formula & space group & functional & single-crystal elastic constant C11 [GPa] \\
\hline
orthorhombic trinickel bis(orthophosphate) & Cmce & ML-r2SCAN+U & 267 \\
tetragonal CaMn$_{2}$Au$_{2}$C & P4/mmm & ML-r2SCAN meta-GGA & 192 \\